Surrogate-model predictions

At the ML-predicted r2SCAN+rVV10 level, Pm-3m HoRh(111) on Fm-3m ErAs(100) shows a work of separation of 2.09 J/m².

At the ML-predicted r2SCAN+rVV10 level, the hexagonal Nb2AlC(10-10)/rhombohedral CuRhO2(10-14) interface (remark: this method failed a lab check: work of separation) shows a work of separation of 3.6 J/m².

According to ML-predicted r2SCAN+rVV10, the cubic NbC(100)/cubic Sc4C3(100) interface (remark: this method failed a lab check: work of separation) has a work of separation of 2.61 J/m².

According to ML-predicted r2SCAN+rVV10, the cubic GaSb(110)/monoclinic PbTi3O7(100) interface has a work of separation of 0.4 J/m².

According to ML-predicted r2SCAN+rVV10, the cubic PdCu3(110)/bcc Cr(100) interface has a work of separation of 3.68 J/m².

At the ML-predicted r2SCAN+rVV10 level, the hexagonal Ti(0001)/monoclinic Cu2SnS3(010) interface (remark: this method failed a lab check: work of separation) shows a work of separation of 3.47 J/m².

At the ML-predicted r2SCAN+rVV10 level, the rhombohedral B13C2(01-12)/orthorhombic InVO4(011) interface (remark: this method failed a lab check: work of separation) shows a work of separation of 2.74 J/m².

At the ML-predicted r2SCAN+rVV10 level, P-62m Pt2Ge(10-10) on P63/mmc PtSn(10-10) shows a work of separation of 2.37 J/m².

At the ML-predicted r2SCAN+rVV10 level, P213 CoSi(111) on P-3m1 MgI2(0001) (remark: this method failed a lab check: work of separation) shows a work of separation of 0.47 J/m².

At the ML-predicted r2SCAN+rVV10 level, the monoclinic CuAl(10-1)/hexagonal CdS(10-10) interface (remark: this method failed a lab check: work of separation) shows a work of separation of 1.1 J/m².

At the ML-predicted r2SCAN+rVV10 level, the cubic HoTl(111)/trigonal BaMg2P2(0001) interface (remark: this method failed a lab check: work of separation) shows a work of separation of 1.37 J/m².

At the ML-predicted r2SCAN+rVV10 level, the monoclinic ScTaO4(110)/cubic LaAlO3(110) interface shows a work of separation of 2.37 J/m².